Machine-learning estimates, not calculations

crystal	functional	remark	W_sep [J/m²]
Nb4N5(001)/BaHBr(001) stack	ML-r2SCAN+rVV10	this method failed a lab check: work of separation	0.51
VTc(111)/YPt3(111) stack	ML-r2SCAN+rVV10	-	3.92
Nb3Ge(111)/TiB(101) stack	ML-r2SCAN+rVV10	-	4.68
VB(111)/Nb2Se(100) stack	ML-r2SCAN+rVV10	-	2.72
Mg(0001)/SrAl4O7(110) stack	ML-r2SCAN+rVV10	this method failed a lab check: work of separation	1.23
LiPb(11-20)/SrCN2(01-12) stack	ML-r2SCAN+rVV10	this method failed a lab check: work of separation	0.54
P-31m Ta2N(10-10) on Pnma LaCrO3(100)	ML-r2SCAN+rVV10	this method failed a lab check: work of separation	2.66
InP(100)/IrAs3(100) stack	ML-r2SCAN+rVV10	-	1.93
ZrIr3(110)/PtSi(100) stack	ML-r2SCAN+rVV10	-	4.73
Pt(100)/NbIr(110) stack	ML-r2SCAN+rVV10	-	6.72
MoP(10-10)/Ca3PN(100) stack	ML-r2SCAN+rVV10	this method failed a lab check: work of separation	2.04
HoTl(100)/CuAu(101) stack	ML-r2SCAN+rVV10	-	3.04
Te(10-10)/Zn2SnO4(100) [spinel (110)] stack	ML-r2SCAN+rVV10	-	0.73
Im-3m V(110) on Fm-3m GeTe(111)	ML-r2SCAN+rVV10	this method failed a lab check: work of separation	2.71
V2GaC(0001)/SrGa2Te4(110) stack	ML-r2SCAN+rVV10	this method failed a lab check: work of separation	2.64
CaAg(001)/Pt3Si(10-1) stack	ML-r2SCAN+rVV10	-	2.69